Properties predicted by machine learning for real and hypothetical materials (not simulated directly):

With ML-r²SCAN, we obtain for BaAl2 (P6_3/mmc) a longitudinal sound velocity of 4.55 km/s.
With ML-r²SCAN, we obtain for BaMgZnCr2 (I-4m2) a longitudinal sound velocity of 3.99 km/s.
Calculations on RuCuSb4 (I4/mcm) with ML-r²SCAN yield a longitudinal sound velocity of 4.14 km/s.
Calculations on Cr2NiPt (Pmma) with ML-r²SCAN yield a longitudinal sound velocity of 5.06 km/s.
Calculations on ScAu2Sb (P4/mmm) with ML-r²SCAN yield a longitudinal sound velocity of 3.50 km/s.
With ML-r²SCAN, we obtain for CaTiIr (P4/nmm) a longitudinal sound velocity of 3.63 km/s.
Calculations on Ta2In3FePt (Pmc2_1) with ML-r²SCAN yield a longitudinal sound velocity of 4.06 km/s.
With ML-r²SCAN, we obtain for Mg3Pt4In (I4/mmm) a longitudinal sound velocity of 4.34 km/s.
With ML-r²SCAN, we obtain for Ba3SrGe4H4Rh4 (P1) a longitudinal sound velocity of 3.90 km/s.
Calculations on NbSi (Cmcm) with ML-r²SCAN yield a longitudinal sound velocity of 7.14 km/s.
Calculations on Pa2CaZn16 (R3m) with ML-r²SCAN yield a longitudinal sound velocity of 4.51 km/s.
With ML-r²SCAN, we obtain for Mn6Zn5AgIr2Au4 (Pmmn) a longitudinal sound velocity of 4.05 km/s.